Calculated results with some random noise added

According to approximate HSE06 hybrid DFT, a pair made of vanadium incorporated on the Si sublattice and a F interstitial defect in 4H-silicon carbide has a (-/2-) CTL above the VBM of 2.37 eV. According to approximate HSE06 hybrid DFT, a pair made of Be incorporated on the Ga sublattice and a F interstitial defect in hexagonal gallium(III) nitride (remark: Be_Ga–F_i can rearrange into a lower defect) has a (-/2-) CTL above the VBM of 1.97 eV. At the approximate HSE06 hybrid DFT level, a pair made of Si incorporated on the Hf sublattice and a Cu interstitial defect in m-hafnium dioxide shows a (2+/+) CTL above the VBM of 2.26 eV. According to approximate HSE06 hybrid DFT, a pair made of F incorporated on the O sublattice and N incorporated on the O sublattice in hexagonal lanthanum(III) oxide (space group P-3m1, No. 164) (remark: F_O–N_O(+3) has rearranged away from the named sites; the host may rearrange around F_O–N_O(+3); F_O–N_O(+2) has rearranged away from the named sites; the host may rearrange around F_O–N_O(+2)) has a (3+/2+) CTL above the VBM of 2.24 eV. At the approximate HSE06 hybrid DFT level, a pair made of Sc incorporated on the Hf sublattice and a vacant O site in monoclinic HZO (space group Pc, No. 7) (alloy in an ordered configuration) shows a (2-/3-) CTL above the VBM of 5.98 eV. According to approximate HSE06 hybrid DFT, Hf on Al's site next to Zn on Al's site in wurtzite AlN (space group P63mc) has an acceptor ionization energy (0/-) of 5.59 eV. According to approximate HSE06 hybrid DFT, a pair made of C incorporated on the O sublattice and Ca incorporated on the Al sublattice in α-aluminium oxide (space group R-3c, No. 167) has a (-/2-) CTL above the VBM of 4.69 eV. According to approximate HSE06 hybrid DFT, a vacancy of Si next to interstitial F in zinc-blende SiGe (space group F-43m) (an ordered alloy) (remark: v_Si–F_i(+1) can rearrange into a lower defect; v_Si–F_i(0) can rearrange into a lower defect) has a (+/0) CTL above the VBM of 0.21 eV. At the approximate HSE06 hybrid DFT level, a pair made of F incorporated on the O sublattice and Ga incorporated on the Zr sublattice in monoclinic zirconium oxide (space group P21/c, No. 14) shows a (+/0) CTL above the VBM of 0.54 eV. At the approximate HSE06 hybrid DFT level, a pair made of C incorporated on the As sublattice and antisite Ga on the As sublattice in zinc blende gallium(III) arsenide (space group F-43m, No. 216) shows an acceptor ionization energy (0/-) of 0.29 eV. At the approximate HSE06 hybrid DFT level, a pair made of N incorporated on the P sublattice and a vacant In site in zinc blende indium(III) phosphide (remark: N_P–v_In can rearrange into a lower defect) shows a (2-/3-) CTL above the VBM of 0.67 eV. According to approximate HSE06 hybrid DFT, a pair made of Ta incorporated on the Sn sublattice and a vacant Sn site in rutile stannic oxide (space group P42/mnm, No. 136) (remark: Ta_Sn–v_Sn(+1) can rearrange into a lower defect; the host may rearrange around Ta_Sn–v_Sn(+1); the host may rearrange around Ta_Sn–v_Sn(0); Ta_Sn–v_Sn can rearrange into a lower defect) has a (+/0) CTL above the VBM of 1.57 eV. At the approximate HSE06 hybrid DFT level, a pair made of Mg incorporated on the Ti sublattice and a vacant O site in rutile (titania) (remark: sensitive to the host's soft mode; the host may rearrange around Mg_Ti–v_O(+2)) shows a (2+/0) CTL above the VBM of 0.19 eV. According to approximate HSE06 hybrid DFT, Pt on Si's site next to interstitial O in diamond cubic Si (space group Fd-3m) has an acceptor ionization energy (0/-) of 1.05 eV. At the approximate HSE06 hybrid DFT level, Ga on In's site next to Zn on In's site in bixbyite In2O3 (space group Ia-3) (remark: the host may rearrange around Ga_In–Zn_In(+1)) shows a (+/0) CTL above the VBM of 0.43 eV. According to approximate HSE06 hybrid DFT, a pair made of Be incorporated on the B sublattice and C incorporated on the N sublattice in c-boron nitride has a (-/2-) CTL above the VBM of 3.4 eV. At the approximate HSE06 hybrid DFT level, a pair made of F incorporated on the O sublattice and a F interstitial defect in low quartz (silicon dioxide) shows a (0/2-) CTL above the VBM of 6.47 eV. At the approximate HSE06 hybrid DFT level, Hf on Ga's site next to Sn on Ga's site in β-Ga2O3 (space group C2/m) (remark: at or just beyond a band edge in HSE06) shows a (2+/0) CTL above the VBM of 4.33 eV. According to approximate HSE06 hybrid DFT, a pair made of Al incorporated on the Si sublattice and B incorporated on the Si sublattice in beta-silicon nitride (space group P63/m, No. 176) has a (-/2-) CTL above the VBM of 1.93 eV. At the approximate HSE06 hybrid DFT level, a pair made of Al incorporated on the Si sublattice and F incorporated on the O sublattice in zircon (ZrSiO4) shows a (+/0) CTL above the VBM of -0.28 eV.